Estimated by a model fitted to DFT

Q: What does estimated r²SCAN+rVV10 give for the triiron aluminide (100) [Fm3̄m]/niobium diboride (101̄1) [P6/mmm] interface?
A: The work of separation is 4.2 J/m^2.

Q: What does estimated r²SCAN+rVV10 give for a niobium(110) coating on calcium titanate (001) (remark: this method failed a lab check: a work of adhesion's change between two substrates)?
A: The work of separation is 2.1 J/m^2.

Task: estimate the estimated r²SCAN+rVV10 result for the Zr₃AlN(001) [Cmcm]/zirconium monosilicide (001) [Cmcm] interface.
Answer: work of separation 2.8 J/m^2

Task: estimate the estimated r²SCAN+rVV10 result for I-42d AgInSe2(103) on R-3m CuInO2(01-12).
Answer: work of separation 0.9 J/m^2

Task: estimate the estimated r²SCAN+rVV10 result for the aluminum(110) [Fm3̄m]/Ti₄O₅(100) [I4/m] interface.
Answer: work of separation 1.8 J/m^2

Task: estimate the estimated r²SCAN+rVV10 result for Fm-3m Pd(100) on Fm-3m ZrN(100).
Answer: work of separation 3.4 J/m^2

Q: What does estimated r²SCAN+rVV10 give for the SmRh(110) [Pm3̄m]/tantalum nitride (101̄1) [P6̄m2] interface?
A: The work of separation is 3.5 J/m^2.

Task: estimate the estimated r²SCAN+rVV10 result for C2/c Cu6Sn5(100) on Pnma Sb2Se3(100) (remark: this method failed a lab check: work of separation).
Answer: work of separation 0.5 J/m^2

Task: estimate the estimated r²SCAN+rVV10 result for the TmTl(110) [Pm3̄m]/Cu₂CdSiTe₄(001) [I4̄2m] interface (remark: this method failed a lab check: work of separation).
Answer: work of separation 1.4 J/m^2

Q: What does estimated r²SCAN+rVV10 give for the Ta₂Se(001) [P4/nmm]/titanium dioxide (112) [I4₁/amd] interface (remark: this method failed a lab check: work of separation)?
A: The work of separation is 0.4 J/m^2.

Task: estimate the estimated r²SCAN+rVV10 result for Cmcm Hf3AlN(021) on I-42m Cu2ZnGeSe4(101) (remark: this method failed a lab check: work of separation).
Answer: work of separation 2.9 J/m^2

Q: What does estimated r²SCAN+rVV10 give for the SrSi₆N₈(100) [Imm2]/Ba₃In₂O₆(001) [I4/mmm] interface?
A: The work of separation is 1.4 J/m^2.

Task: estimate the estimated r²SCAN+rVV10 result for the ZrRu(100) [Pm3̄m]/NiMnSb(100) [F4̄3m] interface.
Answer: work of separation 3.9 J/m^2

Q: What does estimated r²SCAN+rVV10 give for the yttrium sesquicarbide (110) [I4̄3d]/Cu₆Sn₅(100) [C2/c] interface?
A: The work of separation is 2 J/m^2.

Task: estimate the estimated r²SCAN+rVV10 result for the tantalum diboride (101̄1) [P6/mmm]/LaRu₂(110) [Fd3̄m] interface.
Answer: work of separation 3.8 J/m^2

Q: What does estimated r²SCAN+rVV10 give for the tantalum diboride (101̄1) [P6/mmm]/CaCd₂As₂(0001) [P3̄m1] interface (remark: this method failed a lab check: work of separation)?
A: The work of separation is 1.2 J/m^2.